Surrogate-model predictions.

ML-r²SCAN+rVV10 with HSE06 band edges gives GaTe monolayer/Pd(100) (remark: this method failed a lab check) a Schottky barrier to the conduction band of 0.98 eV. ML-r²SCAN+rVV10 with HSE06 band edges predicts that BiOI monolayer/V(110) (remark: this method failed a lab check) has a Schottky barrier to the conduction band of -0.63 eV. ML-r²SCAN+rVV10 with HSE06 band edges gives monolayer SnSe on Mo(111) (remark: this method failed a lab check) a Schottky barrier to the conduction band of 0.62 eV. ML-r²SCAN+rVV10 with HSE06 band edges predicts that Bi2Se3 monolayer/PdTe2 (remark: this method failed a lab check) has a Schottky barrier to the conduction band of -0.56 eV. ML-r²SCAN+rVV10 with HSE06 band edges gives phosphorene monolayer/AuAl2(111) (remark: this method failed a lab check) a Schottky barrier to the conduction band of 0.42 eV. ML-r²SCAN+rVV10 with HSE06 band edges gives HfS2 monolayer/Sb(0001) (remark: this method failed a lab check) a Schottky barrier to the conduction band of 0.24 eV. ML-r²SCAN+rVV10 with HSE06 band edges gives SnSe monolayer/NbSe2 (remark: this method failed a lab check) a Schottky barrier to the conduction band of 1.55 eV. ML-r²SCAN+rVV10 with HSE06 band edges predicts that GaTe monolayer/Ga(010) (remark: this method failed a lab check) has a Schottky barrier to the conduction band of 0.66 eV. ML-r²SCAN+rVV10 with HSE06 band edges predicts that Bi2Se3 monolayer/Co(10-10) (remark: this method failed a lab check) has a Schottky barrier to the conduction band of -0.58 eV. ML-r²SCAN+rVV10 with HSE06 band edges predicts that monolayer SnSe2 on Ir(100) (remark: this method failed a lab check) has a Schottky barrier to the conduction band of 0.27 eV. ML-r²SCAN+rVV10 with HSE06 band edges gives SnS2 monolayer/NbSe2 (remark: this method failed a lab check) a Schottky barrier to the conduction band of 0.76 eV. ML-r²SCAN+rVV10 with HSE06 band edges predicts that PtSe2 monolayer/Td-WTe2 (remark: this method failed a lab check) has a Schottky barrier to the conduction band of 0.74 eV.